{"formula": "Co2ZnIn", "sg": "Fm-3m", "xc": "ML-r2SCAN meta-GGA", "universal elastic anisotropy index": 2.14}
{"formula": "ZrRu", "sg": "No. 221", "xc": "ML-r2SCAN meta-GGA", "universal elastic anisotropy index": 0.45}